Output of a DFT surrogate for materials that may not exist (not calculations)

Calculations on a (001)-oriented surface of BeAl6CoNiO12 [P-1] (from the bulk band edges) with ML-HSE yield a valence band maximum below the vacuum level of 6.87 eV.
With ML-r²SCAN, we obtain for the (100) surface of In4SnS7 [Pmn21] (from the bulk band edges) a valence band maximum below the vacuum level of 6.17 eV.
Calculations on a (100)-oriented surface of SrSe [Fm-3m] (from the bulk band edges) with ML-HSE yield a valence band maximum below the vacuum level of 5.05 eV.
With ML-r²SCAN, we obtain for the (11-20) surface of BeTe [P63mc] (from the bulk band edges) a valence band maximum below the vacuum level of 5.28 eV.
With ML-HSE, we obtain for a (10-11)-oriented surface of CaTa2O3(PO4)2 [R-3m] (from the bulk band edges) a valence band maximum below the vacuum level of 9.61 eV.
With ML-r²SCAN, we obtain for a (11-2)-oriented surface of TaVO5 [P21/c] (from the bulk band edges) a valence band maximum below the vacuum level of 9.25 eV.
With ML-HSE, we obtain for the (010) surface of SiAs2O7 [P-1] (from the bulk band edges) a valence band maximum below the vacuum level of 11.15 eV.
With ML-HSE, we obtain for the (01-15) surface of AgSi2TeS3 [R-3m] (from the bulk band edges) a valence band maximum below the vacuum level of 5.73 eV.
Calculations on a (11-1)-oriented surface of BaCoGe2O6 [P1] (from the bulk band edges) with ML-HSE yield a valence band maximum below the vacuum level of 6.58 eV.
With ML-HSE, we obtain for a (013)-oriented surface of Cu2PbF8 [I222] (from the bulk band edges) a valence band maximum below the vacuum level of 10.37 eV.
With ML-HSE, we obtain for a (011)-oriented surface of AgPdInO4 [Imma] (from the bulk band edges) a valence band maximum below the vacuum level of 5.67 eV.
Calculations on a (110)-oriented surface of LaFeO3 [Imma] (from the bulk band edges) with ML-r²SCAN yield a valence band maximum below the vacuum level of 4.92 eV.
With ML-r²SCAN, we obtain for a (110)-oriented surface of Li2Al3Ru2OF15 [P2] (from the bulk band edges) a valence band maximum below the vacuum level of 6.65 eV.
Calculations on a (100)-oriented surface of Ag2GeTe3 [P21/c] (from the bulk band edges) with ML-r2SCAN+rVV10 yield a valence band maximum below the vacuum level of 4.90 eV.
With ML-r²SCAN, we obtain for a (001)-oriented surface of orthorhombic perovskite TbRhO3 (from the bulk band edges) (remark: 4f levels left out) a valence band maximum below the vacuum level of 4.89 eV.
With ML-HSE, we obtain for a (011)-oriented surface of α-Sr2P2O7 (from the bulk band edges) a valence band maximum below the vacuum level of 6.16 eV.